Wherever a method is named below, the value is a machine-learned estimate of what it would give, not a calculation or measurement. Some random noise has been added.

[ML-estimated r2SCAN] The relaxed separation work for the RuAl(110)/rock salt-type VC(110) interface after the addition of F impurities at 1.2e15 cm⁻² (remark: not checked against measurements) is about 1.8 J/m2.
The table lists the ML-estimated HSE06 pairing energy (isolated neutral defects minus neutral pair, positive if bound) for the nearest-neighbour configuration of one Na atom in an interstitial position and one W atom in place of a host Al atom in LaAlO3 as about 0.40 eV.
Density functional theory with ML-estimated r2SCAN puts the work of separation (relaxed, with the impurity staying on whichever surface gives the lower energy) for Bi(0001) on TaN-ended TaN(10-11) (tungsten carbide structure) with an amount of N equivalent to 2.00 ML trapped beneath the film (remark: not checked against measurements) at 0.2 J/m².
Method: ML-estimated r2SCAN+rVV10; property: work of separation (relaxed separated slabs minus the joined interface, per unit area, with the impurity on its preferred side); structure: RuO2(110) (rutile structure) covered first with 8.9e14 atoms/cm² of H and then with Ir(001) (remark: this method has passed no lab check, and failed one on pairs that react); value: 1.4 J/m².
Method: ML-estimated r2SCAN; property: dopant segregation energy (best interface site relative to the semiconductor interior, negative if the interface is preferred); structure: a single Ag interstitial at the SiGe(001) face beneath a layer of Ta5Si3 (remark: an idealized interface); value: -2.5 eV.
Within ML-estimated r2SCAN, the dopant segregation energy for the Cu_i defect at the Hf/Si(110) interface (remark: an idealized interface) comes to -1.89 eV.
